Approximate values from a learned model for known or invented materials.

Q: What does ML-r2SCAN+rVV10 give for TeZnSSe₃ (space group Cm, No. 8)?
A: The phonon cut-off frequency ν_max is 391 cm-1.

Task: estimate the ML-r2SCAN result for Zn4Cu2Hg2Se7O (space group Pnma).
Answer: phonon cut-off frequency ν_max 462 cm-1